Predictions of a model fitted to DFT

ML-r²SCAN+rVV10 and r²SCAN run on In2Se5 (#87) finished: strongest infrared line's intensity = 973 km/mol
ML-DFT (r2SCAN) run on Na3TlN4O12 (#155) finished: hole mass (in the ab plane) = 10.7 m_e